Estimates, from a fitted model

Columns: ML-estimated average atomic volume [Å³]; ML-estimated thermal conductivity [W/(m K)]; ML-estimated melting point T_m [K]
C3H2KNiO7: 11.5, 2.32, 783
CeCuSe1.5Te0.5: 24, 1.19, 1540
RbVF4: 15.4, 2.01, 1135
PH7C4S2O2: 11.7, 1.86, 390
triclinic B5H9Pd3O (space group P-1, triclinic): 9.1, 6.1, 607
VH7C9O3: 10.7, 2.69, 582
CsSrAsS4: 29, 0.92, 1026
CaMgZr2O6: 11.9, 3.70, 2394
SbSeCl3F6: 21, 0.94, 343
SiC5SeS5Cl3: 23, 1.95, 441
EuPb2I2: 39, 0.84, 908
SbCNBr4O: 28, 0.87, 386
BaGe7P10: 22, 2.77, 1155
Cr0.7Pd0.3Cl3: 23, 1.61, 572
SmNa2MoPO8: 13.7, 1.64, 1235
KSbS3F6: 19.0, 0.87, 440
monoclinic Pr5N2Cl9 (space group P21/c, monoclinic): 24, 1.14, 1208
Zn2Pb: 22, 29.7, 518
SeC3NO2F6: 13.8, 1.15, 276